Estimates, from a fitted model

Columns: ML-estimated lattice constant c [Angstrom]; ML-estimated highest optical mode frequency [cm-1]
LiAl6Au4 (P-6m2): 8.18 341
Y0.88Zr0.12 (P63/mmc): 8.27 159
CdFe2V2(PO4)6 (R-3): 13.35 1237
Y2In17 (R-3m): 8.41 152
Sr0.53Ca0.47Li3MnN3 (R-3): 10.89 825
Rb2Re7I18 (R-3): 14.48 232
Ba4KGa2B8Br3O18 (P42nm): 6.99 1448
LaSi1.6Pt0.4 (P6/mmm): 6.95 400
Er0.64Gd0.36VSe4 (I41/amd): 8.92 327
Ni0.97Fe0.03MoP (P-62m): 3.493 421
PrZn5 (P6/mmm): 4.539 228
PrAl2Ga2 (P4/nmm): 8.97 335
Ti3Si0.6Ge0.4C2 (P63/mmc): 19.32 685
MgB2F8 (P4/mcc): 10.49 1115
LiNd(TeO4)2 (I41/a): 11.86 790
Y5Si1.77Sb1.23 (P63/mcm): 6.66 300
PrSi2P2 (I4/mmm): 13.00 481
H4As4S6BrN (P6/mmm): 8.97 1779
Pd3Se (I-4m2): 6.25 247
Ce2Mg3Cu9P7 (P-6): 4.007 367
RbTeOF3 (P42/n): 8.04 731
GdPbAsO (P4/nmm): 11.35 400
CaSbIO2 (I4/mmm): 14.36 616
Nd4Mn0.95Ni0.05S6O (P63mc): 6.82 396
DyCdRh (P63/mmc): 5.44 192
Tl2PbCl2N2O6 (I41/amd): 11.26 1314
SrDy2PdO5 (P4/mbm): 5.74 699
YbMg1.92Sb2Ru0.08 (P-3m1): 8.05 254
Ba4SrO5 (I4/m): 5.70 270
K2FeSi2O6F (P42/mnm): 7.80 1059
Pr0.9Ho0.1AuSb (P63/mmc): 11.70 169
SrCdC4(ON)4 (I-4): 12.10 1872